# Neural-network predictions for known or invented materials

When a TiSe contact on AlGaN2 (10-10) is calculated with ML-r²SCAN with HSE06 band edges (remark: this method failed a lab check), the n-type Schottky barrier is 1.36 eV.